Estimates for ideal, clean interfaces

{"compound": "tetragonal CoPt(001)/orthorhombic RuSb2(110)", "method": "estimated r²SCAN+rVV10", "remark": "this method failed a lab check: work of separation", "ideal work of separation [J/m2]": 2.64}
{"compound": "cubic Ar(100)/tetragonal Cs2HgO2(110)", "method": "estimated r²SCAN+rVV10", "ideal work of separation [J/m2]": 0.1}
{"compound": "tetragonal CuAlS2(110)/cubic perovskite RbCaF3(110)", "method": "estimated r²SCAN+rVV10", "ideal work of separation [J/m2]": 1}
{"compound": "orthorhombic Sr2Ge(001)/trigonal La2O2S(01-11)", "method": "estimated r²SCAN+rVV10", "ideal work of separation [J/m2]": 0.64}
{"compound": "Rh(001) in contact with B-terminated MgB2(0001) (aluminium diboride structure)", "method": "estimated r²SCAN+rVV10", "remark": "this method has passed no lab check, and failed one on pairs that react", "ideal work of separation [J/m2]": 5.62}
{"compound": "La(001) in contact with BaO-terminated BaSnO3(001) (cubic perovskite structure)", "method": "estimated r²SCAN+rVV10", "remark": "this method failed a lab check: a work of adhesion's change between two substrates", "ideal work of separation [J/m2]": 1.31}
{"compound": "tetragonal Nb3Si2(100)/B2 YbIn(110)", "method": "estimated r²SCAN+rVV10", "ideal work of separation [J/m2]": 2.49}
{"compound": "hexagonal Hf(10-11)/TiO2(110) (P42/mnm)", "method": "estimated r²SCAN+rVV10", "remark": "this method failed a lab check: work of separation", "ideal work of separation [J/m2]": 3.45}
{"compound": "I4/mmm K2UO4(001) on Pnnm In4Se3(010)", "method": "estimated r²SCAN+rVV10", "ideal work of separation [J/m2]": 0.19}
{"compound": "oP10-CrB4(001)/tetragonal MgF2(101)", "method": "estimated r²SCAN+rVV10", "remark": "this method failed a lab check: work of separation", "ideal work of separation [J/m2]": 1.02}
{"compound": "cubic PbSe(110)/cubic Si(110)", "method": "estimated r²SCAN+rVV10", "ideal work of separation [J/m2]": 1.23}
{"compound": "cubic CoSi2(110)/hexagonal Li3As(0001)", "method": "estimated r²SCAN+rVV10", "remark": "this method failed a lab check: work of separation", "ideal work of separation [J/m2]": 1.04}
{"compound": "chalcopyrite AgGaTe2(101)/cubic BP(110)", "method": "estimated r²SCAN+rVV10", "ideal work of separation [J/m2]": 0.68}
{"compound": "CsCl-type HoMg(100)/orthorhombic perovskite YScO3(100)", "method": "estimated r²SCAN+rVV10", "remark": "this method failed a lab check: work of separation", "ideal work of separation [J/m2]": 1.88}
{"compound": "Imma BaAg2(011) on Fm-3m SrO(100)", "method": "estimated r²SCAN+rVV10", "remark": "this method failed a lab check: work of separation", "ideal work of separation [J/m2]": 0.53}
{"compound": "hexagonal Al5C3N(0001)/rhombohedral Ca2AsI(0001)", "method": "estimated r²SCAN+rVV10", "ideal work of separation [J/m2]": 0.22}
{"compound": "R-3c LaCuO3(10-14) on Pbam Ru5Si3(010)", "method": "estimated r²SCAN+rVV10", "ideal work of separation [J/m2]": 3.47}
{"compound": "inverse perovskite Ti3InN(111)/cubic YPt3(110)", "method": "estimated r²SCAN+rVV10", "ideal work of separation [J/m2]": 4.81}
{"compound": "Pnma SrRuO3(100) on I4/m Hf5Te4(110)", "method": "estimated r²SCAN+rVV10", "ideal work of separation [J/m2]": 1.84}
{"compound": "tetragonal FeNi(101)/hexagonal Zr(10-10)", "method": "estimated r²SCAN+rVV10", "ideal work of separation [J/m2]": 3.83}
{"compound": "Ga(010) in contact with KCl(001) (rock salt structure)", "method": "estimated r²SCAN+rVV10", "remark": "this method failed a lab check: a work of adhesion's change between two substrates", "ideal work of separation [J/m2]": 0.27}
{"compound": "face-centered cubic Pt(111)/cubic V3Sn(100)", "method": "estimated r²SCAN+rVV10", "ideal work of separation [J/m2]": 4.97}
{"compound": "hexagonal CrSb(10-10)/cubic Ir(110)", "method": "estimated r²SCAN+rVV10", "ideal work of separation [J/m2]": 3.72}
{"compound": "Re(0001) in contact with IrO2(101) (rutile structure)", "method": "estimated r²SCAN+rVV10", "remark": "this method has passed no lab check, and failed one on pairs that react", "ideal work of separation [J/m2]": 3.98}